compound	functional	interfacial energy [J m-2]
Tm on Ga2AsP(001)	ML-r2SCAN	-3.56
WN on 6H-SiC(0001)	ML-r2SCAN	-0.65
Hf3Rh5 contact to gallium phosphide (110)	ML-r2SCAN	0.72
purple plague contact to silicon(001), with Er segregated at the interface	ML-r2SCAN	0.70
TiNiGa contact to silicon(110)	ML-r2SCAN	0.50
hafnium nitride contact to silicon(110), with Ga segregated at the interface	ML-r2SCAN	1.28
VIr3 contact to silicon(110), with N segregated at the interface	ML-r2SCAN	-0.39
yttrium monoselenide contact to 4H-SiC(000-1)	ML-r2SCAN	1.45
Au3Zn contact to Ga2AsSb(001)	ML-r2SCAN	0.42
TaRh3 on Si(001), with segregated Te	ML-r2SCAN	-0.23
NbGe2 on diamond(111)	ML-r2SCAN	3.52
Ru2B3 contact to gallium arsenide (001)	ML-r2SCAN	1.44
VPd3 contact to InGaP2(001)	ML-r2SCAN	-0.06
iridium oxide contact to InGaAs2(001)	ML-r2SCAN	-1.27
Sc3Si5 contact to H-terminated diamond(001)	ML-r2SCAN	1.54
AuGa2 contact to zinc telluride (001)	ML-r2SCAN	0.58